Within ML-DFT-r2SCAN, a (1 0 -1)-oriented Sr2Nb2O7 surface (space group P2_1) is found to have a predicted Eg,surf of 2.89 eV.
HoYSc2 (space group P4mm) was studied in ML-DFT-r2SCAN, where its reflectance at 650 nm equals 54.9 %.
Ca3Mg3Ru2Rh (space group Pmmn) was studied in ML-DFT-r2SCAN, where its perceptual lightness L* equals 80.9.
NaTiPO4 (space group Pnma) was studied in ML-r²SCAN+U shifted to the HSE06 gap, where its Abbe no. equals 24.6.
CoAu(BO3)2 (space group R-3) was studied in ML-r²SCAN+U, where its hole effective mass in the ab plane equals 2.27 m0.
Ni(SbF6)F (space group P-1) was studied in ML-DFT-r2SCAN, where its mean vibrational frequency equals 309 cm⁻¹.
Within ML-DFT-r2SCAN, VPd3Al (space group P-1) is found to have an rms Fermi velocity ⟨v_F²⟩^(1/2) of 2.66 ×10⁵ m/s.
C28H22I4N2Zn (space group P-1) was studied in ML-r²SCAN+rVV10, where its electron DOS mass mde equals 5.9 m0.